Machine-learning estimates, not calculations

| crystal | method | remark | ideal work of separation [J m-2] |
|---|---|---|---|
| Ta5Ge3 (110) [I4/mcm] covered by Ir (100) [Fm-3m] | ML-estimated r2SCAN+rVV10 | - | 6.02 |
| Al2O3 (0001) [R-3c] covered by ZrMo2 (111) [Fd-3m] | ML-estimated r2SCAN+rVV10 | this method failed a lab check: work of separation | 2.44 |
| Zn (0001) [P63/mmc] covered by YSi (001) [Cmcm] | ML-estimated r2SCAN+rVV10 | - | 1.69 |
| C2/m CoGe(100) on I4122 CdAs2(110) | ML-estimated r2SCAN+rVV10 | this method failed a lab check: work of separation | 1.48 |